Crystal; Symmetry; System; Theory; Result
Ba2Er(BO3)2Cl; P21/m; absolute temperature 300 K; ML-DFT-r2SCAN; frequency below which heat is carried (90%) 194 cm-1
Ca2Y2Si2O; I4/mmm; -; ML-DFT-r2SCAN; Poisson ratio 0.207
Sr2MgP2; P63/mmc; -; ML-DFT-r2SCAN; electron mass (in the ab plane) 0.47 m_e
Na5ReO6; C2/m; -; ML-DFT-r2SCAN; electronic polarisability 14.7 Å³ per formula unit
K3VO3Se; R3c; -; ML-r²SCAN shifted to the HSE06 gap; onset of direct absorption at 10 per μm 4.17 eV
SrSc2Si3O10; P21/m; -; ML-DFT-r2SCAN; vibrational free energy (600 K) -7 meV/atom
CoRhGaGe; F-43m; -; ML-DFT-r2SCAN; reflectance (450 nm) 47.6 %
Ti2Zn3CN6(113); P-4m2; from the bulk band edges; ML-DFT-r2SCAN; electron affinity 3.23 eV